Calculated results with some random noise added

[approximate HSE06] monoclinic HfO2 (P21/c), substitutional Zr on the Hf site directly beside a single Nb atom replacing Hf: binding energy (positive if they attract) (Nb_Hf(0) + Zr_Hf(0) → Nb_Hf–Zr_Hf(0)) = 0.36 eV
[approximate HSE06] wurtzite GaN (P63mc), As on the N site next to Cd at a Ga site (remark: As_N–Cd_Ga can rearrange into a lower defect): binding energy, neutral complex from neutral partners = 0.54 eV